Learned estimates of DFT results for real and hypothetical materials.

ML-r2SCAN meta-GGA run on hexagonal Nb2AuBaN5 (space group P63/mmc) finished: heat of formation = -0.61 eV atom⁻¹
ML-HSE06 hybrid DFT run on orthorhombic SnMnCu2Se3Te (space group Cmmm) finished: estimated bandgap = 0.52 eV
ML-r2SCAN meta-GGA run on cubic GaIrAg2 (space group Fm-3m), neutral Ga-site vacancy (V_Ga), Ga-rich chemical potentials finished: defect formation enthalpy ΔHf = 1.24 eV
ML-r²SCAN+rVV10 run on monoclinic InHgCuSe3(2 0 -1) surface (space group Cm) finished: specific surface energy = 0.47 J/m^2
ML-HSE06 hybrid DFT run on monoclinic Rh6Ir4Cu10In2Ca3 (space group P2/m) finished: estimated bandgap = 0.00 eV
ML-r²SCAN+rVV10 run on Cs2Cu2TeS (space group Pmmn), neutral S vacancy, S-rich finished: defect formation enthalpy ΔHf = 3.79 eV
ML-HSE06 hybrid DFT run on Mn3Fe2O5 (space group P-1) finished: estimated bandgap = 1.85 eV
ML-r2SCAN meta-GGA run on Ti3Au deposited on 4H-SiC(0001) finished: interface energy per unit area = 1.25 J/m^2